Output of a DFT surrogate for possibly hypothetical materials (not simulated directly):

Within ML-r²SCAN with HSE06's shift, Sc0.17Te0.13Se0.35S0.35 glass (remark: a learned potential made the glass; this method failed a lab check) is found to have an estimated Tauc gap energy ET of 1.28 eV.
Within ML-DFT (r2SCAN), the (10-10) face of La4Co17Ir3 (P-62m) is found to have a surface energy of 1.58 J m⁻².
The (010) face of Hg2BeGa2S5 (Cm) was studied in ML-DFT (r2SCAN), where its r²SCAN adsorption energy of F equals -0.18 eV.
The neutral Ba vacancy in BaNi2Sb2 (I4/mmm) (Ba-rich) was studied in ML-DFT (r2SCAN), where its energy of formation equals 3.62 eV.
Within an ML model of the study of a defect (r²SCAN+rVV10, against HSE06's band edges), P on S's site in KYSiS4 (P21) (remark: further charges may be stable) is found to have a formation energy of the defect with the Fermi level at mid-gap, under growth conditions that favour it of 1.47 eV.
Within ML-DD-RSH-CAM, a Li atom occupying a Cd lattice site in K6CdF8 (Fm-3m) (remark: further charges may be stable) is found to have an acceptor ionization energy (0/-) of 4.17 eV.
a film of TiO2(100) (P4_2/mnm) on orthorhombic Ca2Ge(001) was studied in ML-r²SCAN+rVV10 (remark: this method failed a lab check), where its W_sep equals 1.46 J m⁻².
amorphous Si40Ta33Al27 oxide was studied in ML-DFT (r2SCAN) (remark: a learned potential made the glass), where its estimated electronic band gap taking tail states into account equals 3.76 eV.
Within ML-DFT (r2SCAN), La2PrBi6O12F3 (P4/mmm) is found to have a ΔHf of -2.32 eV atom⁻¹.
a Ti3Sb/ZnO(000-1) Schottky junction was studied in ML-r²SCAN with HSE06 band edges (remark: this method failed a lab check), where its φBn equals -0.09 eV.
Within ML-DFT (r2SCAN), the (211) face of Y2Fe5GaB2 (P4/mbm) is found to have a work function Φ of 3.53 eV.
glassy Ti0.65Ta0.35 was studied in ML-DFT (r2SCAN) (remark: a learned potential made the glass; the modulus is about 15% above a fully relaxed glass's), where its tensile modulus equals 98 GPa.
MgMo3F20 (P21/c) was studied in ML-r²SCAN+U, where its elastic shear modulus equals 8.6 GPa.
Within ML-r²SCAN+rVV10 with HSE06 band edges, hexagonal TaB2(0001) deposited on trirutile ZnSb2O6(100), lattice match 2 (remark: this method failed a lab check) is found to have a φBn of -0.55 eV.
the ZrSiSe/PtTe2 monolayer contact was studied in ML-r²SCAN+rVV10, where its energy per unit area to separate the interface into unrelaxed slabs equals 0.32 J m⁻².
Within an ML model of a dielectric-dependent hybrid with spin–orbit coupling, the NaSb0.75Ta0.25O3–LaAlO3 heterointerface, strained to LaAlO3 (001) (remark: this method failed a lab check) is found to have a conduction band step from NaTa0.25Sb0.75O3 to LaAlO3 of 1.53 eV.
the Zr0.9Er0.1O1.67N0.19/WSe2 monolayer interface was studied in ML-r²SCAN with hybrid band edges (remark: a learned potential made the glass; this method failed a lab check; 4f levels left out), where its ΔEc (barrier for electrons) equals 1.18 eV.
Li2GeO3 (Cmc2_1) was studied in ML-DFT (r2SCAN), where its electron effective mass equals 0.53 m₀.
Within ML-r²SCAN+rVV10 with HSE06 band edges, Pt(001) on KBr(110) (rock salt structure) is found to have a φBn of 2.65 eV.
orthorhombic ThS2(001)/β-TeO3(01-12) was studied in ML-r²SCAN+rVV10 with HSE06 band edges, where its valence band step from TeO3 to ThS2 equals 2.62 eV.
Within ML-DFT (r2SCAN), Rb4CeSc3S8 (R-3m) is found to have an electron effective mass of 0.76 m₀.
Ba2YPO2 (P3m1) was studied in ML-DFT (r2SCAN), where its high-frequency dielectric constant ε∞ (r2SCAN) equals 6.21.
Within ML-DFT (r2SCAN), the (01-12) face of Mo4Sr (R-3m) is found to have a work function Φ of 2.91 eV.
LaPO4(001) with a Cd(0001) overlayer was studied in ML-r²SCAN+rVV10 with HSE06 band edges, where its φBn equals 2.84 eV.